Formula & Theory & Remark & Work of separation [J/m²] \\
\hline
P63/mmc PdTe(0001) on Ima2 Ca2Al2O5(010) & ML-r²SCAN+rVV10 & this method failed a lab check & 0.78 \\
TiN(100) [Fm-3m] on CdTe(110) [F-43m] & ML-r²SCAN+rVV10 & this method failed a lab check & 0.54 \\
Cr(111) [Im-3m] on LaB₆(111) [Pm-3m] & ML-r²SCAN+rVV10 & this method failed a lab check & 2.70 \\
V₈N(100) [P4₂/mnm] on Rb₂Se(110) [Fm-3m], lattice match 3 & ML-r²SCAN+rVV10 & this method failed a lab check & 1.23 \\